Values estimated by a neural network for real and hypothetical materials (not calculations).

## CH7P5O3 (P-1)
ML-r2SCAN+rVV10 shifted to the HSE06 gap results
refractive index at 589 nm: 1.90

## Mg5Ta8Zn5O30 (P1)
ML-r2SCAN shifted to the HSE06 gap results
refractive index at 589 nm: 2.06

## MnInI4BrF (P21/c)
ML-r2SCAN+U+rVV10 shifted to the HSE06 gap results
refractive index at 589 nm: 1.93

## Tl4CeTe4 (C2/m)
ML-r2SCAN+rVV10 shifted to the HSE06 gap results
refractive index at 589 nm: 3.99

## Li3AgO2 (Ibam)
ML-r2SCAN shifted to the HSE06 gap results
refractive index at 589 nm: 2.10

## K7Y7Ge7S29 (P2_1)
ML-r2SCAN shifted to the HSE06 gap results
refractive index at 589 nm: 2.29

## Mn2TiSnO6 (R3)
ML-r2SCAN+U shifted to the HSE06 gap results
refractive index at 589 nm: 2.22

## Mg2CoSn6F18 (Pnna)
ML-r2SCAN+rVV10 shifted to the HSE06 gap results
refractive index at 589 nm: 1.74

## F20H20O6 (I4mm)
ML-r2SCAN+rVV10 shifted to the HSE06 gap results
refractive index at 589 nm: 1.349

## LaGaH2Se4 (I-42d)
ML-r2SCAN shifted to the HSE06 gap results
refractive index at 589 nm: 2.64

## LiPuTeO6 (Imma)
ML-r2SCAN shifted to the HSE06 gap results
refractive index at 589 nm: 2.21

## RbTlHgBr4 (P21/m)
ML-r2SCAN+rVV10 shifted to the HSE06 gap results
refractive index at 589 nm: 2.05

## Ba3P2S8 (P-3m1)
ML-r2SCAN+rVV10 shifted to the HSE06 gap results
refractive index at 589 nm: 2.33

## Cs2U(PO4)2 (P-3m1)
ML-r2SCAN+U shifted to the HSE06 gap results
refractive index at 589 nm: 1.63

## Sr2V3O8(OH) (P2_1/m)
ML-r2SCAN+U shifted to the HSE06 gap results
refractive index at 589 nm: 2.01

## KMoO3F (P1)
ML-r2SCAN shifted to the HSE06 gap results
refractive index at 589 nm: 1.89

## Cs2BPu3O12 (Fddd)
ML-r2SCAN shifted to the HSE06 gap results
refractive index at 589 nm: 2.29

## Zr6Ge4O25 (C2)
an ML model of an independent-particle absorption spectrum (r2SCAN, shifted to HSE06's gap) results
refractive index at 589 nm: 1.85

## SrHgI4 (P1)
ML-r2SCAN+rVV10 shifted to the HSE06 gap results
refractive index at 589 nm: 2.26

## TiW2O6 (Fdd2)
ML-r2SCAN+U shifted to the HSE06 gap results
refractive index at 589 nm: 2.49

## PbMo2O8 (P-31c)
ML-r2SCAN+rVV10 shifted to the HSE06 gap results
refractive index at 589 nm: 2.19

## Ba2YSbO6 (Fm-3m)
ML-r2SCAN shifted to the HSE06 gap results
refractive index at 589 nm: 1.96

## CaYIO6 (P-31c)
ML-r2SCAN shifted to the HSE06 gap results
refractive index at 589 nm: 1.83

## Mg4Ni2MnO8 (Pmmn)
ML-r2SCAN shifted to the HSE06 gap results
refractive index at 589 nm: 2.06

## SrN2S2 (C2/m)
ML-r2SCAN+rVV10 shifted to the HSE06 gap results
refractive index at 589 nm: 2.09

## CsK4TmO4 (Pbca)
ML-r2SCAN shifted to the HSE06 gap results
refractive index at 589 nm: 1.73

## YAlWO6 (P-31c)
ML-r2SCAN shifted to the HSE06 gap results
refractive index at 589 nm: 2.11

## C6H20MgN2O12 (P-1)
ML-r2SCAN+U+rVV10 shifted to the HSE06 gap results
refractive index at 589 nm: 1.56

## Pa2Ga9As3O26 (C2/c)
ML-r2SCAN shifted to the HSE06 gap results
refractive index at 589 nm: 2.02

## ordered SnTe0.25Se0.75 (Cmc2_1)
ML-r2SCAN+rVV10 shifted to the HSE06 gap results
refractive index at 589 nm: 5.48

## NaSnSbTe3 (P3m1)
ML-r2SCAN+rVV10 shifted to the HSE06 gap results
refractive index at 589 nm: 5.89

## CsTbSe4 (P4/nbm)
ML-r2SCAN+rVV10 shifted to the HSE06 gap results
refractive index at 589 nm: 2.90